Compound  Symmetry  Functional  Result
RhAg3  Pm-3m  ML-DFT (r2SCAN)  volume 16.0 Å³/atom
V2Mn3  I4/mmm  ML-DFT (r2SCAN)  interband ε2 (1.5 eV) 18.5